Surrogate-model predictions

LaPb3(110)/NbRuSb(110) by ML-r2SCAN+rVV10 (remark: this method failed a lab check: work of separation) -> work of separation 1.87 J m⁻²
P4/nmm TaMoN(001) on P3121 IrGe4(10-11) by ML-r2SCAN+rVV10 -> work of separation 1.7 J m⁻²
Pm-3n W(100) on Pm-3m Ni3Si(100) by ML-r2SCAN+rVV10 -> work of separation 6.19 J m⁻²
ScNi2(111)/As2Te3(100) by ML-r2SCAN+rVV10 (remark: this method failed a lab check: work of separation) -> work of separation 2.71 J m⁻²
Nb5N6(10-10)/ZrMo2(100) by ML-r2SCAN+rVV10 -> work of separation 4.66 J m⁻²
LaZn5(10-10)/Lu(10-11) by ML-r2SCAN+rVV10 -> work of separation 2.77 J m⁻²
Fm-3m Rb2PtCl6(111) on Fd-3m Si(111) by ML-r2SCAN+rVV10 -> work of separation 1.4 J m⁻²
P-3m1 BaMg2Sb2(0001) on R-3m RbTbSe2(10-11) by ML-r2SCAN+rVV10 -> work of separation 0.44 J m⁻²
HfSi2(010)/BaMoO4(001) by ML-r2SCAN+rVV10 (remark: this method failed a lab check: work of separation) -> work of separation 1.47 J m⁻²
TaSe3(001)/RuIn3(101) by ML-r2SCAN+rVV10 (remark: this method failed a lab check: work of separation) -> work of separation 1.14 J m⁻²
Pm-3m NbRh3(110) on Pnnm CrB4(100) by ML-r2SCAN+rVV10 -> work of separation 5.4 J m⁻²
Ni3Si(100)/ZrAl3(001) by ML-r2SCAN+rVV10 -> work of separation 5.05 J m⁻²
B13C2(01-12)/TiAl3(112) by ML-r2SCAN+rVV10 -> work of separation 4.32 J m⁻²
Cu2WS4(001)/K2SiF6(110) by ML-r2SCAN+rVV10 -> work of separation 0.17 J m⁻²
I-4 Cu2ZnSnSe4(100) on I4/mmm Ba2ZrO4(001) by ML-r2SCAN+rVV10 -> work of separation 0.43 J m⁻²
NiMnSb(100)/VB(111) by ML-r2SCAN+rVV10 -> work of separation 3.7 J m⁻²
Pt(111)/N-terminated ε-Fe2N-structured Ta2N(−12−11) by ML-r2SCAN+rVV10 (remark: this method has passed no lab check, and failed one on pairs that react) -> work of separation 4.21 J m⁻²
monoclinic MoO2(100)/Ta2Ni(110) by ML-r2SCAN+rVV10 -> work of separation 3.59 J m⁻²
RbNdS2(10-11)/Bi2O2Se(103) by ML-r2SCAN+rVV10 -> work of separation 0.68 J m⁻²
Ca2SiO4(010)/MgMoN2(0001) by ML-r2SCAN+rVV10 -> work of separation 2.19 J m⁻²
CeO2(110)/AlSb(110) by ML-r2SCAN+rVV10 -> work of separation 0.85 J m⁻²
AlP(100)/Sb2S3(100) by ML-r2SCAN+rVV10 -> work of separation 0.59 J m⁻²
Ag2GeS3(100)/SnSe(100) (Pnma) by ML-r2SCAN+rVV10 -> work of separation 0.36 J m⁻²
I41md TaP(001) on Immm LiC(101) by ML-r2SCAN+rVV10 (remark: this method failed a lab check: work of separation) -> work of separation 3.16 J m⁻²